Ga$_4$Nb$_2$Hf(110) surface in #139 was studied in ML-r²SCAN, where its surface energy per unit area equals 1.86 J/m². Within ML-r²SCAN+rVV10, AcLaTl$_2$Se$_4$ in #10 is found to have an effective mass of electrons of 1.12 m₀. Within ML-r²SCAN, Au$_2$Ag$_5$Te in #55 is found to have an ω$_p$ of 4.71 eV. Within ML-r²SCAN, Ni$_3$V$_4$HfCaO$_{14}$ in #25 is found to have a predicted energy band gap of 0.18 eV. Tin hopping between interstitial positions in SnAgCu$_6$ in #187 (path: the easiest) was studied in ML-r²SCAN on a learned potential's paths, where its migration energy barrier equals 0.34 eV. Within ML-r²SCAN+rVV10, a film of tetragonal germanium dioxide (110) on ditantalum boride (001), lattice match 4 (remark: this method failed a lab check) is found to have a work of separation of 3.33 J/m². Within ML-r²SCAN, non-crystalline Mg$_{0.59}$Si$_{0.31}$La$_{0.1}$O$_{1.36}$ (remark: a learned potential made the glass) is found to have an E$_{form}$ of -3.03 eV atom⁻¹. C$_6$H$_{12}$ClNO$_3$ in #14 was studied in ML-r²SCAN+rVV10, where its predicted energy band gap equals 5.14 eV. Within ML-HSE06 + SOC, Al0.6875Ga0.3125As0.6875P0.3125/ZnS0.6875Se0.25Te0.0625 on GaAs(001) (remark: this method failed a lab check) is found to have a conduction band discontinuity ΔE$_c$ (positive if higher in the second layer) of -0.09 eV. Within ML-r²SCAN, the Cu host with Sb solute at T = 400 K is found to have a free energy of solute segregation to grain boundaries of -0.75 eV. Within ML-r²SCAN, SnTeO$_4$ in #30 (temperature: 300) is found to have a Tr(κ$_L$)/3 of the isotopically pure material at 300 K (BTE, r2SCAN functional) of 6.0 W/m-K. AlBiSe$_3$ in #40 was studied in ML-HSE, where its predicted energy band gap equals 2.17 eV. Within ML-r²SCAN, Cr$_4$AlKS$_8$ in #216 is found to have a shear modulus G of 35.3 GPa. Within ML-HSE06 + SOC, the gallium nitride/In$_{0.125}$Al$_{0.5625}$Ga$_{0.3125}$N interface on a (0001) In$_{0.125}$Al$_{0.875}$N substrate (remark: this method failed a lab check) is found to have a valence band discontinuity ΔE$_v$ (positive if higher in the first layer) of 0.22 eV. Na8PdO6 in R-3 was studied in ML-r²SCAN, where its hole effective mass m$_p$* equals 8.7 m₀. Within ML-r²SCAN, ZrZnO$_3$ in #82 (temperature: 300) is found to have a Tr(κ$_L$)/3 of the isotopically pure material at 300 K (BTE, r2SCAN functional) of 5.2 W/m-K. Al$_5$ZnIr$_6$ in #164 was studied in ML-r²SCAN, where its E$_f$ equals -0.94 eV atom⁻¹. Zn$_3$Ta on top of alumina, interfacial oxygen 4.5 nm⁻² was studied in ML-r²SCAN (remark: a learned potential made the glass), where its work per unit area to separate the interface without relaxation equals 2.32 J/m². non-crystalline Sn$_{0.56}$W$_{0.33}$Mg$_{0.11}$O$_{2.22}$ was studied in ML-r²SCAN+rVV10 (remark: a learned potential made the glass), where its elastic modulus equals 86 GPa. the Ge$_{0.09375}$Si$_{0.90625}$/silicon interface on a (110) Ge substrate was studied in ML-HSE06 + SOC (remark: this method failed a lab check), where its valence band discontinuity ΔE$_v$ (positive if higher in the first layer) equals 0.05 eV. The Cs–Ca antisite pair in Nb$_2$CaCs$_2$O$_7$ in #139 (charge: 0) was studied in ML-r²SCAN, where its ΔE for site exchange of a nearby atom pair equals 1.88 eV. the Sn-ended calcium stannate (010)/nickel monoaluminide (110) interface was studied in ML-r²SCAN+rVV10 with HSE06 band edges, where its electron injection barrier equals 1.05 eV. single-layer tin monosulfide contacted by niobium nitride (100) was studied in ML-r²SCAN+rVV10 with HSE06 band edges (remark: this method failed a lab check), where its electron injection barrier equals 0.53 eV. Pd$_4$Ir$_3$AgCuIn$_3$ in #166 was studied in ML-HSE, where its predicted energy band gap equals 0.00 eV. The (001) surface of SrZn3O4 in I-42m was studied in ML-r²SCAN, where its VBM depth below vacuum equals 4.55 eV. PbTeSe$_3$(011) surface in #14 (from the bulk band edges) was studied in ML-r²SCAN+rVV10, where its VBM depth below vacuum equals 5.13 eV. SnAl$_2$O$_4$ in #8 (for T = 300 K) was studied in ML-r²SCAN, where its isotopically pure lattice thermal conductivity equals 5.2 W/m-K. Within an ML model of a dielectric-dependent hybrid + SOC, the Sr$_{0.5}$Ba$_{0.5}$ZrO$_3$/lanthanum lutetium oxide interface on a (001) KTaO$_3$ substrate (remark: this method failed a lab check) is found to have a conduction band discontinuity ΔE$_c$ (positive if higher in the second layer) of 1.95 eV. Within ML-DD-RSH-CAM, Se vacancy in AgBSe2 in Pna21 (remark: further charges may be stable) is found to have a (+/0) CTL above the VBM of 0.96 eV. Within ML-r²SCAN, Al$_4$Pd$_2$La in #62 is found to have a bulk modulus of 105 GPa. Germanium incorporated on the phosphorus sublattice (GeP) in FeP$_4$ in #14 was studied in ML-r²SCAN with HSE06 band edges (remark: further charges may be stable), where its (0/-) CTL above the VBM equals 0.78 eV. Within ML-r²SCAN+rVV10, a film of magnesium titanate (0001) on RuGa$_2$(001) (remark: this method failed a lab check) is found to have a work of separation of 1.06 J/m².